Estimated by a model fitted to DFT

ML-HSE06 run on wurtzite GaN, extra, interstitial Ni atom beside P in place of one N atom finished: binding energy (positive if they attract) (P_N(0) + Ni_i(+2) → P_N–Ni_i(+2)) = 0.34 eV
ML-estimated HSE06 run on MgO in Fm-3m, Y on Mg's site next to interstitial Mg finished: binding energy (positive if they attract) (Y_Mg(+1) + Mg_i(+2) → Y_Mg–Mg_i(+3)) = -1 eV
ML-estimated HSE06 run on bixbyite In2O3 in Ia-3, Ti on the In sublattice paired with Ti on the In sublattice at nearest-neighbour distance finished: binding energy (positive if they attract) (between neutral defects) = -0.25 eV
ML-predicted HSE06 run on m-HfO2, P-on-O substitution in the first coordination shell of the Lu-on-Hf substitution finished: binding energy (positive if they attract) (Lu_Hf(-1) + P_O(+2) → Lu_Hf–P_O(+1)) = 0.79 eV
surrogate HSE06 run on 4H-SiC, Mg_Si substitutional defect immediately neighbouring As occupying one Si site finished: stabilization energy of the pair in As_Si(+1) + Mg_Si(0) → As_Si–Mg_Si(+1) = 0.17 eV
surrogate HSE06 run on alpha-Al2O3 in R-3c, Te at a site normally held by O and an extra Cr atom between lattice sites on neighbouring sites finished: charge-conserving binding energy for Te_O(0) + Cr_i(-1) → Te_O–Cr_i(-1) = 0.81 eV
surrogate HSE06 run on cuprite Cu2O, chlorine substituting for oxygen next to interstitial carbon finished: binding energy (positive if they attract) (Cl_O(0) + C_i(0) → Cl_O–C_i(0)) = 0.82 eV
ML-predicted HSE06 run on alpha-quartz GeO2 in P3121, Ni interstitial adjacent to the Y_Ge substitutional defect finished: binding energy (positive if they attract) (Y_Ge(0) + Ni_i(+2) → Y_Ge–Ni_i(+2)) = 1.12 eV
estimated HSE06 run on diamond-cubic Ge in Fd-3m, single C atom replacing Ge directly beside one Pd atom in place of a host Ge atom finished: binding energy (positive if they attract) (C_Ge(0) + Pd_Ge(0) → C_Ge–Pd_Ge(0)) = 0.46 eV
ML-HSE06 run on β-Ga2O3 in C2/m, Cl atom at an interstitial site beside N at an O site finished: binding energy (positive if they attract) (Fermi level at the conduction band's bottom) = -0.07 eV
ML-predicted HSE06 run on β-Si3N4, Mg on the Si sublattice in the first coordination shell of Be on the Si sublattice finished: pair binding energy (Be_Si(-2) + Mg_Si(-2) → Be_Si–Mg_Si(-4)) = -2.15 eV
ML-estimated HSE06 run on Hf0.5Zr0.5O2 in hafnia's polar orthorhombic form, with Hf and Zr in alternate (001) planes, Ge on Zr's site next to Si on Hf's site finished: energy released by the reaction Ge_Zr(+1) + Si_Hf(+1) → Ge_Zr–Si_Hf(+2) = 0.36 eV
ML-predicted HSE06 run on anatase TiO2, Al_Ti-Cu_i complex finished: binding energy of the pair in charge state 0 = 0.35 eV
surrogate HSE06 run on w-AlN, nearest-neighbor pair of an extra, interstitial O atom and Sn at an Al site finished: pair binding energy at total charge +1 = -0.02 eV
ML-estimated HSE06 run on wurtzite ZnO, Ti substituting for Zn immediately neighbouring Cu at an interstitial site finished: pair binding energy at total charge +3 = -0.9 eV
ML-HSE06 run on diamond cubic Si, Be_i interstitial paired with a Mn atom at an interstitial site finished: binding energy for E_F pinned at mid-gap = 1.17 eV
ML-estimated HSE06 run on bixbyite Y2O3, Sr_Y substitution next to Zr in place of one Y atom finished: reaction energy gain for Sr_Y(0) + Zr_Y(+1) → Sr_Y–Zr_Y(+1) = 0.22 eV
ML-estimated HSE06 run on zinc-blende ZnS, C on the S sublattice and substitutional Zr on the Zn site side by side finished: binding energy, neutral complex from neutral partners = 4.34 eV
surrogate HSE06 run on zinc-blende SiGe in F-43m, P at a Si site next to an extra, interstitial Ni atom, an ordered alloy finished: binding energy for P_Si(+1) + Ni_i(0) → P_Si–Ni_i(+1) = 0.02 eV
ML-estimated HSE06 run on wurtzite BeO in P63mc, interstitial lithium beside a germanium atom occupying a beryllium site finished: binding energy (positive if they attract) (Fermi level at the valence band's top) = -1.58 eV
ML-estimated HSE06 run on In0.5Ga0.5As, with In and Ga in alternate (001) planes (the real alloy is mostly random), complex of Y substituting for Ga and a single Li interstitial at nearest-neighbour separation finished: binding energy (positive if they attract) (Y_Ga(0) + Li_i(+1) → Y_Ga–Li_i(+1)) = 0.11 eV
ML-estimated HSE06 run on diamond, Sc on C's site next to Si on C's site finished: binding energy associated with Sc_C(-1) + Si_C(0) → Sc_C–Si_C(-1) = -2.26 eV
ML-estimated HSE06 run on hexagonal La2O3, vacant La site immediately neighbouring the Cu interstitial finished: association energy for v_La(-1) + Cu_i(+2) → v_La–Cu_i(+1) = 1.86 eV
estimated HSE06 run on zinc-blende GaAs, first-neighbour pair formed by Cl at an interstitial site and the Si_As substitutional defect finished: binding energy (positive if they attract) (Si_As(-1) + Cl_i(+1) → Si_As–Cl_i(0)) = 0.84 eV
estimated HSE06 run on monoclinic ZrO2 in P21/c, Ga_Zr substitution paired with Re replacing a Zr atom finished: charge-neutral pair binding energy = 3.27 eV
ML-HSE06 run on α-quartz SiO2, one As atom in place of a host O atom immediately neighbouring Ga occupying one Si site finished: binding energy with the Fermi level at the conduction band's bottom = -0.81 eV
estimated HSE06 run on rutile SnO2, Mg_Sn-Zn_Sn complex finished: Fermi-level-dependent binding energy at the conduction band's bottom = -1.52 eV
estimated HSE06 run on InGaZnO4 in P2/m, first-neighbour pair formed by Cd substituting for In and Zr on the Zn sublattice, an ordered alloy finished: binding energy (positive if they attract) (between neutral defects) = 3.12 eV
ML-predicted HSE06 hybrid DFT run on indium phosphide, In vacancy next to vanadium at an interstitial site finished: binding energy (positive if they attract) (v_In(-1) + vanadium_i(+2) → v_In–vanadium_i(+1)) = 3.12 eV
ML-predicted HSE06 run on 2H-WSe2 in P63/mmc, extra, interstitial Na atom beside Re substituting for W finished: binding energy (positive if they attract) (between neutral defects) = 0.44 eV
ML-predicted HSE06 run on 2H-MoS2 in P63/mmc, Te-on-S substitution as a nearest neighbour of Al at a site normally held by Mo finished: binding energy at E_F = mid-gap = 0.3 eV